Li₃PO₄(110)/CuZn(110) interface; ML-r2SCAN+rVV10 (remark: this method failed a lab check); ideal work of separation (W_sep): 0.43 J/m^2
Ba(110) on Ti-ended CaTiO3(010) (orthorhombic perovskite structure); ML-r2SCAN+rVV10 (remark: this method failed a lab check); ideal work of separation (W_sep): 1.79 J/m^2
Sb(0001) on KCl(110) (rock salt structure); ML-r2SCAN+rVV10 (remark: this method failed a lab check); ideal work of separation (W_sep): 0.19 J/m^2
C-terminated WC(0001)/CuZn(110) interface; ML-r2SCAN+rVV10 (remark: this method failed a lab check); ideal work of separation (W_sep): 4.28 J/m^2
TaN-terminated Ta₂N(112̄1)/Pd(111) interface; ML-r2SCAN+rVV10 (remark: this method failed a lab check); ideal work of separation (W_sep): 4.59 J/m^2
PtSi(111)/V(110) interface; ML-r2SCAN+rVV10 (remark: this method failed a lab check); ideal work of separation (W_sep): 4.25 J/m^2
rutile-type GeO₂(110)/Au(001) interface; ML-r2SCAN+rVV10 (remark: this method failed a lab check); ideal work of separation (W_sep): 0.89 J/m^2
Sn-terminated Ti₂SnC(0001)/Au(001) interface; ML-r2SCAN+rVV10 (remark: this method failed a lab check); ideal work of separation (W_sep): 2.19 J/m^2
CuAu(101) on CdF2(111) (fluorite structure); ML-r2SCAN+rVV10 (remark: this method failed a lab check); ideal work of separation (W_sep): 0.71 J/m^2
quartz-type SiO₂(0001)/Re(0001) interface; ML-r2SCAN+rVV10 (remark: this method failed a lab check); ideal work of separation (W_sep): 0.33 J/m^2
B-terminated W₂B(001)/Pt(111) interface; ML-r2SCAN+rVV10 (remark: this method failed a lab check); ideal work of separation (W_sep): 4.48 J/m^2
Ta-terminated tungsten carbide-type TaN(101̄2)/Pd(001) interface; ML-r2SCAN+rVV10 (remark: this method failed a lab check); ideal work of separation (W_sep): 4.99 J/m^2
Ag(001) on MgAl2O4(001) (spinel structure); ML-r2SCAN+rVV10 (remark: this method failed a lab check); ideal work of separation (W_sep): 0.66 J/m^2
AgMg(110) on BeAl2O4(100) (olivine structure); ML-r2SCAN+rVV10 (remark: this method failed a lab check); ideal work of separation (W_sep): 1.68 J/m^2
Os(0001) on Sr-ended SrVO3(001) (cubic perovskite structure); ML-r2SCAN+rVV10 (remark: this method failed a lab check); ideal work of separation (W_sep): 1.20 J/m^2
Ni₂B(112)/Ru(0001) interface; ML-r2SCAN+rVV10 (remark: this method failed a lab check); ideal work of separation (W_sep): 4.71 J/m^2
Nb-terminated Nb₂AlC(0001)/Ni(111) interface; ML-r2SCAN+rVV10 (remark: this method failed a lab check); ideal work of separation (W_sep): 5.38 J/m^2
Fe(110) on NbSi2(0001) (C40 structure); ML-r2SCAN+rVV10 (remark: this method failed a lab check); ideal work of separation (W_sep): 4.63 J/m^2
Pt₂Si(100)/Al(001) interface; ML-r2SCAN+rVV10 (remark: this method failed a lab check); ideal work of separation (W_sep): 3.22 J/m^2
Li-terminated LiAlO₂(101)/Ga(010) interface; ML-r2SCAN+rVV10 (remark: this method failed a lab check); ideal work of separation (W_sep): 0.61 J/m^2
MoB₂(101̄4)/Ru(0001) interface; ML-r2SCAN+rVV10 (remark: this method failed a lab check); ideal work of separation (W_sep): 4.40 J/m^2
MgF₂(110)/Pd(111) interface; ML-r2SCAN+rVV10 (remark: this method failed a lab check); ideal work of separation (W_sep): 0.60 J/m^2
Pb(111) on Sr-ended SrZrO3(101) (orthorhombic perovskite structure); ML-r2SCAN+rVV10 (remark: this method failed a lab check); ideal work of separation (W_sep): 0.56 J/m^2
Pb(001) on YVO4(110) (zircon structure); ML-r2SCAN+rVV10 (remark: this method failed a lab check); ideal work of separation (W_sep): 0.34 J/m^2
Pt-terminated PtCoO₂(0001)/Mo(110) interface; ML-r2SCAN+rVV10 (remark: this method failed a lab check); ideal work of separation (W_sep): 6.32 J/m^2
MgWO₄(010)/CuZn(110) interface; ML-r2SCAN+rVV10 (remark: this method failed a lab check); ideal work of separation (W_sep): 0.54 J/m^2
SnO2-terminated BaSnO₃(001)/Ca(001) interface; ML-r2SCAN+rVV10 (remark: this method failed a lab check); ideal work of separation (W_sep): 2.94 J/m^2
Cd(0001) on ZnGa2O4(001) (spinel structure); ML-r2SCAN+rVV10 (remark: this method failed a lab check); ideal work of separation (W_sep): 0.76 J/m^2
W₂B(101)/Al(001) interface; ML-r2SCAN+rVV10 (remark: this method failed a lab check); ideal work of separation (W_sep): 4.05 J/m^2
graphite-type C(0001)/Nb(110) interface; ML-r2SCAN+rVV10 (remark: this method failed a lab check); ideal work of separation (W_sep): 1.36 J/m^2
TiAl(101) on VC(110) (rock salt structure); ML-r2SCAN+rVV10 (remark: this method failed a lab check); ideal work of separation (W_sep): 4.91 J/m^2
Pt(111) on Al-ended Ti3AlC2(0001) (312 MAX structure); ML-r2SCAN+rVV10 (remark: this method failed a lab check); ideal work of separation (W_sep): 4.85 J/m^2